At the ML-DFT (r2SCAN) level, TaW2Ir [No. 216] shows a plasma energy ħω_p of 4.90 eV.
At the ML-r2SCAN+rVV10 with HSE06 band edges level, perovskite CaSnO3(010)/tetragonal GeO2(110) shows a valence-band edge of CaSnO3 above that of GeO2 of 0.07 eV.